Estimated by a model fitted to DFT

With ML-r2SCAN+rVV10, we obtain for TiSi2(001) (Fddd) grown on SrMg(110) (Pm-3m) a separation work of 1.75 J/m2. Calculations on Fm-3m Ir(110) on R-3m AgInO2(01-12) with ML-r2SCAN+rVV10 (remark: this method failed a lab check: work of separation) yield a separation work of 2.03 J/m2. Calculations on YMg(110) (Pm-3m) grown on TiN(100) (Fm-3m) with ML-r2SCAN+rVV10 yield a separation work of 1.86 J/m2. With ML-r2SCAN+rVV10, we obtain for Ir2P(110) (Fm-3m) grown on Mo3Ga(110) (Pm-3n) a separation work of 5.17 J/m2. With ML-r2SCAN+rVV10, we obtain for NbIr(110) (P4/mmm) grown on HfIr3(100) (Pm-3m) a separation work of 7.83 J/m2. Calculations on Cmcm SrSn(001) on Fm-3m Ir(110) with ML-r2SCAN+rVV10 yield a separation work of 2.98 J/m2. With ML-r2SCAN+rVV10, we obtain for a film of NiAl(110) on SiO2(110) (rutile structure) (remark: this method failed a lab check: a work of adhesion's change between two substrates) an ideal work of separation (W_sep) of 0.78 J/m2. With ML-r2SCAN+rVV10, we obtain for MnSb(10-10) (P63/mmc) grown on K2PdCl6(110) (Fm-3m) (remark: this method failed a lab check: work of separation) a separation work of 1.13 J/m2.